The following values are all machine-learning estimates of the named functional's results, rather than calculations or measurements. Some random noise has been added.

Estimated r2SCAN interface segregation energy (lowest-energy interface site minus semiconductor bulk site) for Te occupying one Si site at the interface of Si(110) with an overlayer of YIn3 (remark: an idealized interface): -2.86 eV.
For the Cu(111)/N-ended tungsten carbide-type TaN(10-12) boundary decorated with 9.7 atoms of H per square nanometre (remark: not checked against measurements), the film-substrate work of separation (including relaxation, with the impurity remaining on the surface where it is more stable) expected from estimated r2SCAN is 1.0 J/m².
Within the estimated r2SCAN+rVV10 approximation, the relaxed separation work for the Ba(110)-on-rock salt-type MgO(001) interface carrying 4.7 Cl atoms per square nanometre (remark: this method failed a lab check: a work of adhesion's change between two substrates) takes the value 0.3 J/m2.
As for the S-on-Sb substitution and the Cd-on-Ga substitution in adjacent positions in the GaSb (F-43m) lattice (remark: all defects neutral), the pairwise binding energy with estimated HSE06 comes out at about 1.4 eV.
Our estimated r2SCAN estimate of the segregation energy (final minus initial energy as the dopant leaves the semiconductor interior for the best interface site) for Rh2Si on SiGe(001) with one As atom in place of a host Si atom at the interface (remark: an idealized interface) is -0.98 eV.
The estimated HSE06 pair binding strength (energy by which the neutral pair lies below its separate neutral constituents) for the nearest-neighbour configuration of vanadium on the Ge sublattice and the Cu_i defect in germanium is about 1.5 eV.
Evaluating the neutral-pair binding energy (positive when the pair is more stable than its separate neutral parts) for wurtzite AlN with substitutional vanadium on the Al site sitting right next to a single Zn interstitial with estimated HSE06 gives about 0.4 eV.
[estimated r2SCAN] The minimum segregation energy (interface minus semiconductor interior, at the most favourable site) for a single Bi atom replacing Si at the interface of Si(001) with an overlayer of Hf (hcp) (remark: an idealized interface) is -1.21 eV.
Here the trap binding energy (last interstitial only, all species neutral, positive if trapped) for one F atom in an interstitial position held at a cluster of three N substituted next to a vacancy in Si (Fd-3m) is given by estimated HSE06 as 3.3 eV.
Note that the estimated HSE06 pair binding energy for C at an interstitial site captured by the O vacancy in anatase TiO2 (remark: all defects neutral) is 2.3 eV.
Applied to the Pd_i defect attached to a complex of one vacancy and four Mg on adjoining lattice sites in germanium, estimated HSE06 gives the interstitial trapping energy (energy before capture minus energy after, neutral charge states throughout) as 2.3 eV.
The value we adopt for the estimated HSE06 defect-pair binding energy (all species neutral, positive for attraction) of an interstitial C atom adjacent to one Fe atom in an interstitial position in GaAs is about 2.5 eV.
[estimated r2SCAN+rVV10] The work of separation after relaxation for Pd(001) on MoC(10-10) (tungsten carbide structure) with S at 0.20 monolayer coverage where the two meet (remark: this method has passed no lab check, and failed one on pairs that react) is 2.7 J/m2.
